Within ML-r²SCAN, the point defect $\mathrm{V_{O}}^{×}$ in Zn$_2$CdMgO$_4$ in Pm (oxygen-rich environment) is found to have a defect formation energy of 3.31 eV.